Estimates, from a fitted model

ML-estimated electron affinity EA [electronvolts]:
Mg3NiPdF12 is 6.29
DyMg3Sb3 is 3.47
H5SnS2Cl3O (No. 38) is 3.89
K2CuP (No. 225) is 1.56
CH6NSnS3 is 3.42
CsPd is 1.46
Ga0.6Al1.4Se3 is 3.76
Cs2AgBi0.91Sb0.09Br6 is 3.78